Properties predicted by machine learning for materials that may not exist (not simulated directly)

ε-GaSe(0001)/cubic TaIr<sub>3</sub>(111) by ML-r²SCAN+rVV10 (remark: this method failed a lab check) => work of separation 1.20 J/m²